Estimates for ideal, clean interfaces

compound; method; work of separation [J/m²]
film of BeS(110) on Li2S(110); ML-r²SCAN+rVV10; 0.35
film of NiSi(001) on SrTl(100); ML-r²SCAN+rVV10; 2.11
film of K2SnCl6(100) on SrSe(100); ML-r²SCAN+rVV10; 0.23
film of CrB4(100) on SrNbO3(010); ML-r²SCAN+rVV10; 3.87